Rough figures, taken from calculations and perturbed at random.

In approximate HSE, the solute segregation energy ΔE_seg referenced to a bulk-like site in Ge associated with Pb in place of Ge at the interface of GaAs on Ge(001) (1.55×10¹⁴ per cm²) is about -0.20 eV.
Turning to Cd3Ir on amorphous Al2O3 (remark: a learned potential made the glass), the approximate r²SCAN work of adhesion W_ad for rigid separation amounts to 0.86 J/m^2.
For a defect pair of a Mg-on-Ti substitution and an interstitial H atom in tetragonal SrTiO3 (I4/mcm) (remark: sensitive to the host's soft mode; the perfect host can distort, which the reference lacks; the host may rearrange around Mg_Ti(0)), the pairing energy for neutral defects (energy released on pairing) expected from approximate HSE is about 2.45 eV.
We report the approximate HSE pairing energy for neutral defects (energy released on pairing) for a defect pair of a Hf-on-Al substitution and a N-on-O substitution in rhombohedral LaAlO3 (R-3c) as about 4.29 eV.
In approximate r²SCAN, the migration barrier for 3D diffusion associated with diffusion of interstitial O in wurtzite AlN (charge state 0) is about 1.74 eV.
The approximate HSE data give the metastable E_c − ε(-/2-) for a defect pair of a La-on-Hf substitution and a Mg-on-Hf substitution in monoclinic HfO2 (P2_1/c) (remark: the host may rearrange around La_Hf–Mg_Hf(-1)) as 4.47 eV.
Note on diffusion of interstitial Zr in zinc blende GaSb (charge state +1, unpaired electrons: 3) (remark: If the spin changes on the way, to 1 unpaired electrons, the barrier in r2SCAN could be as low as 1.47 eV): migration barrier for 3D diffusion with approximate HSE is about 2.2 eV.
If approximate HSE is used for a N-on-O substitution in monoclinic ZrO2, the resulting metastable E_c − ε(2+/+) is 3.5 eV.
If approximate r2SCAN+rVV10 with HSE06 band edges is used for a copper gallium telluride (110)/lanthanum yttrium oxide (100) junction, the resulting electron barrier from LaYO3 into CuGaTe2 is -2.5 eV.
Approximate r²SCAN predicts the grain boundary segregation energy per defect for a Σ = 19 (331) cobalt grain boundary with a substitutional boron solute on the expanded site to be -0.78 eV.
